| Compound | Theory | Remark | Predicted bandgap without tail states [eV] |
|---|---|---|---|
| a-Sb26As9Se65 | ML-r²SCAN+D3 | a learned potential made the glass | 1.26 |